Estimates for ideal, clean interfaces

| Compound | Method | Remark | Work of separation [J/m²] |
|---|---|---|---|
| R-3c LaAlO3(10-14) on C2/c NdB3O6(10-1) | estimated r2SCAN+rVV10 | - | 1.2 |
| P63/mmc BaAgP(0001) on C2/c BiO2(111) | estimated r2SCAN+rVV10 | - | 1.7 |
| cubic Fe₃O₄ (111) grown on body-centered cubic Na (100) | estimated r2SCAN+rVV10 | - | 1.7 |
| cubic ZrRu (100) grown on matlockite-type BaHCl (001) | estimated r2SCAN+rVV10 | this method failed a lab check: work of separation | 0.9 |